Machine-learning estimates, not calculations

Compound  System  Functional  Remark  E(2+/1+) - E_VBM [eV]
cubic indium oxide  O–Ca defect pair (O(i)–Ca(In))  ML-estimated HSE06 hybrid DFT  shallow levels aren't counted  0.18